## amorphous Sn65In17Ga9Si9 oxide
ML-r2SCAN+rVV10 results
remark: a learned potential made the glass
density: 6.2 g/cm³

## Sr2OTe (P4/nmm, No. 129), at 300 kelvin
ML-r2SCAN+rVV10 results
isotopically pure lattice thermal conductivity: 4 W/(m K)

## Be2SeF8 (Pbcm, No. 57), fluorine monovacancy (VF), growth conditions giving the lowest defect formation energy
ML-r2SCAN with HSE06 band edges results
remark: further charges may be stable
formation energy with Fermi level in mid gap: 1.4 eV

## Si7Sn7Bi2P4(001) (I-4m2, No. 119)
ML-r²SCAN results
ionization energy: 4.4 eV

## amorphous B0.76P0.16Ca0.08O1.411N0.14
ML-r2SCAN+rVV10 results
remark: a learned potential made the glass
Young's modulus: 48 GPa

## In0.3125Ga0.6875As/Al0.4375Ga0.5625As on AlP(001)
ML-HSE06+SOC results
remark: this method failed a lab check
electron barrier from the first layer into the second: 0.3 eV

## Na2Mg3H8 (C2/m, No. 12), temperature: 300
ML-r²SCAN results
mean lattice thermal conductivity with one isotope of each element at 300 K by the Boltzmann equation in r2SCAN: 7 W/(m K)

## Zn2Cd9Ni9Sn4 (Amm2, No. 38)
ML-r²SCAN results
bulk modulus: 104 GPa